Formula; Symmetry; Method; Remark; Amorphous limit of the lattice thermal conductivity [W/(m K)]
SrPdPtGa₅; Imm2; ML-r²SCAN; probably metallic, and in good metals electrons carry most of the heat; 0.66
Sc₄IrPd₁₈Pt; P3; ML-r²SCAN; probably metallic, and in good metals electrons carry most of the heat; 0.83